Machine-learning estimates, not calculations

Within surrogate r2SCAN+rVV10, P63/mmc PdTe(10-10) on R-3m PdCoO2(01-12) is found to have a work of separation per unit area of 1 J/m2.
Within surrogate r2SCAN+rVV10, tetragonal MoO2(101) deposited on Cu(100) is found to have a work of separation per unit area of 1.9 J/m2.
Within surrogate r2SCAN+rVV10, BiGaO3(010) deposited on BiTaO4(010) is found to have a work of separation per unit area of 1.5 J/m2.
Nb2C(201) deposited on K2Se3(110) was studied in surrogate r2SCAN+rVV10 (remark: this method failed a lab check: work of separation), where its work of separation per unit area equals 2.8 J/m2.
Ti3Al(0001) deposited on BaMg2Bi2(0001) was studied in surrogate r2SCAN+rVV10 (remark: this method failed a lab check: work of separation), where its work of separation per unit area equals 1.7 J/m2.
Within surrogate r2SCAN+rVV10, Pm-3m ScPd3(111) on P3221 SiO2(10-10) (remark: this method failed a lab check: work of separation) is found to have a work of separation per unit area of 2.9 J/m2.
NiMnSb(100) deposited on BiInO3(110) was studied in surrogate r2SCAN+rVV10 (remark: this method failed a lab check: work of separation), where its work of separation per unit area equals 1.9 J/m2.
P-43m Cu3VS4(110) on Pna21 CdP2(100) was studied in surrogate r2SCAN+rVV10, where its work of separation per unit area equals 0.8 J/m2.
P-6m2 NbN(10-11) on R-3m LiRhO2(10-14) was studied in surrogate r2SCAN+rVV10 (remark: this method failed a lab check: work of separation), where its work of separation per unit area equals 3.8 J/m2.
Within surrogate r2SCAN+rVV10, Pd3Sn(100) deposited on ScNiSb(100) (remark: this method failed a lab check: work of separation) is found to have a work of separation per unit area of 3.3 J/m2.
Pnma LaBO3(100) on R-3 MgTiO3(01-12) was studied in surrogate r2SCAN+rVV10, where its work of separation per unit area equals 1.3 J/m2.
Ni3P(100) deposited on Sm(0001) was studied in surrogate r2SCAN+rVV10, where its work of separation per unit area equals 3.6 J/m2.
Within surrogate r2SCAN+rVV10, Pmn21 WTe2(001) on C2/c Y2SiO5(10-1) (remark: this method failed a lab check: work of separation) is found to have a work of separation per unit area of 0.3 J/m2.
BaO2(110) deposited on AgGaSe2(110) was studied in surrogate r2SCAN+rVV10, where its work of separation per unit area equals 0.4 J/m2.
Within surrogate r2SCAN+rVV10, Ta2C(10-10) deposited on LaPb3(110) is found to have a work of separation per unit area of 2.9 J/m2.
Ta2Ni(110) deposited on PbS(110) was studied in surrogate r2SCAN+rVV10 (remark: this method failed a lab check: work of separation), where its work of separation per unit area equals 2.7 J/m2.
K(110) deposited on TmTl(110) was studied in surrogate r2SCAN+rVV10, where its work of separation per unit area equals 0.8 J/m2.
Fe(110) on V-ended V3Si(111) (A15 structure) was studied in surrogate r2SCAN+rVV10 (remark: this method has passed no lab check, and failed one on pairs that react), where its interface separation energy equals 4.9 J/m2.
Within surrogate r2SCAN+rVV10, P4/mmm CoPt(001) on P63/mmc La(0001) is found to have a work of separation per unit area of 4 J/m2.
Fe(110) deposited on Y5Si3(0001) was studied in surrogate r2SCAN+rVV10, where its work of separation per unit area equals 3.2 J/m2.
Nb2GaC(0001) deposited on LaH2(110) was studied in surrogate r2SCAN+rVV10, where its work of separation per unit area equals 2 J/m2.
Within surrogate r2SCAN+rVV10, Ti(10-10) deposited on TiGe2(111) is found to have a work of separation per unit area of 3.7 J/m2.
Within surrogate r2SCAN+rVV10, C2/m Pt3Si(110) on P4/mcc NbTe4(100) is found to have a work of separation per unit area of 1.4 J/m2.
Within surrogate r2SCAN+rVV10, ZrSiS(001) deposited on NbAs2(20-1) is found to have a work of separation per unit area of 0.7 J/m2.
Within surrogate r2SCAN+rVV10, YNi2(110) deposited on Ti2O(10-10) is found to have a work of separation per unit area of 4.2 J/m2.
ScPt(110) deposited on CaAg(001) was studied in surrogate r2SCAN+rVV10, where its work of separation per unit area equals 1.7 J/m2.
Ru(0001) deposited on Hf5Te4(110) was studied in surrogate r2SCAN+rVV10, where its work of separation per unit area equals 2.5 J/m2.
Within surrogate r2SCAN+rVV10, PdCoO2(0001) deposited on InF3(11-20) (remark: this method failed a lab check: work of separation) is found to have a work of separation per unit area of 1.7 J/m2.
Within surrogate r2SCAN+rVV10, ScSi(010) deposited on hexagonal MoTe2(0001) (remark: this method failed a lab check: work of separation) is found to have a work of separation per unit area of 0.9 J/m2.
Within surrogate r2SCAN+rVV10, NdPt2(111) deposited on MgAu(111) is found to have a work of separation per unit area of 2.5 J/m2.
Within surrogate r2SCAN+rVV10, ZnSiN2(010) deposited on LiC(011) is found to have a work of separation per unit area of 1.8 J/m2.
Within surrogate r2SCAN+rVV10, RbNdSe2(10-14) deposited on YPtSb(110) is found to have a work of separation per unit area of 0.8 J/m2.